However they are worded, all statements below give machine-learned estimates of the named method's results, not calculations or measurements. Some random noise has been added.

At the ML-predicted r²SCAN+rVV10 level, the film-substrate work of separation (including relaxation, with the impurity remaining on the surface where it is more stable) for an overlayer of Cd(0001) on SnO(001) (litharge structure) with 1.1e15 atoms/cm² of Mn at the buried interface (remark: this method failed a lab check: a work of adhesion's change between two substrates) is about 1.3 J/m².
The relaxed separation work obtained with ML-predicted r²SCAN+rVV10 for TiN(001) on NiGe(111) (MnP structure) with Cl at 11.0 atoms per nm² between them (remark: this method has passed no lab check, and failed one on pairs that react) is 1.61 J/m².
ML-predicted r²SCAN+rVV10 puts the film-substrate work of separation (including relaxation, with the impurity remaining on the surface where it is more stable) for a layer of Au(111) on a substrate of LaScO3(001) (orthorhombic perovskite structure) with 7.2 atoms of B per square nanometre sandwiched between them (remark: this method failed a lab check: a work of adhesion's change between two substrates) at 1.8 J/m².
What does ML-predicted r²SCAN+rVV10 give for the impurity-modified work of separation of the Ag(001)/WO2(111) (tugarinovite structure) junction incorporating N at a coverage of 0.92 ML (remark: this method has passed no lab check, and failed one on pairs that react)? 1.0 J/m².
System: the Fe(110)/Zr-ended ZrB2(0001) (aluminium diboride structure) interface with 7.7 Cl atoms per square nanometre (remark: not checked against measurements); functional: ML-predicted r2SCAN meta-GGA; relaxed film-substrate work of separation: 0.4 J/m².
The work of separation that ML-predicted r²SCAN+rVV10 assigns to Nb(110) deposited over 6.1 atoms/nm² of Ti on Mo2C(111) (ζ-Fe2N structure) (remark: this method has passed no lab check, and failed one on pairs that react) is 4.6 J/m².
For the relaxed interfacial work of separation of Ru(0001)/YF3(001) (β-YF3 structure) with 12.6 atoms of Cl per square nanometre between film and substrate (remark: not checked against measurements), ML-predicted r2SCAN meta-GGA yields 0.2 J/m².
If you need the relaxed film-substrate work of separation for an interface holding N at 7.2 atoms per nm² between CuPd(110) and WO2(100) (tugarinovite structure) (remark: not checked against measurements), ML-predicted r2SCAN meta-GGA gives 1.02 J/m².
Estimated relaxed film-substrate work of separation for the Cu(111)/CaO(001) (rock salt structure) interface after the addition of B at a coverage of 0.53 ML (remark: this method failed a lab check: a work of adhesion's change between two substrates) (ML-predicted r²SCAN+rVV10): 1.59 J/m².
